Learned estimates of DFT results for materials that may not exist (not first-principles results).

| crystal | symmetry | case | theory | ionization potential (IP) [eV] |
|---|---|---|---|---|
| Be3Al2Cd6Te9S2 | P-1 | (1-10) surface, from the bulk band edges | ML-r²SCAN+rVV10 | 5.16 |